Ca3Mg (P63/mmc)
functional: ML-DFT (r2SCAN)
max. plasma freq.: 3.50 eV

Ge4CrRu3 (P4/mmm, no. 123)
functional: ML-DFT (r2SCAN)
max. plasma freq.: 3.98 eV

Sr3Zn24Co9Pd2 (Immm, no. 71)
functional: ML-DFT (r2SCAN)
max. plasma freq.: 4.16 eV

Ca5Ag2Zn5 (P63/mmc, no. 194)
functional: ML-DFT (r2SCAN)
max. plasma freq.: 4.15 eV

Ta4AlN3 (P63/mmc, no. 194)
functional: ML-DFT (r2SCAN)
max. plasma freq.: 3.00 eV

La6PtCo5 (Cmmm, no. 65)
functional: ML-DFT (r2SCAN)
max. plasma freq.: 3.35 eV

CoRh2Ir (R3m, no. 160)
functional: ML-DFT (r2SCAN)
max. plasma freq.: 7.23 eV

Pt4Au5Ga (C2/m, no. 12)
functional: ML-DFT (r2SCAN)
max. plasma freq.: 6.22 eV